Learned estimates of DFT results for materials that may not exist (not first-principles results):

At the ML-r2SCAN level, the lithium osmium oxide Li6OsO6 in R-3, #148 shows a predicted bandgap energy of 0.08 eV.
According to ML-r2SCAN, MnH3C7O3 in P-1, #2 (remark: without LO-TO splitting) has a highest optical phonon frequency at Γ of 3154 cm-1.